# Values estimated by a neural network for materials that may not exist (not calculations)

compound, space group, system, method, formation energy of a close antisite pair [eV]
Cd5H36C30Se4S5, P-1, "S and Se on each other's sites, charge: 0", ML-DFT-r2SCAN, 0.0